Summary
Rb3Tl2Bi5O10 (rubidium thallium bismuth oxide)
ML-estimated mean atomic volume: 20 Å³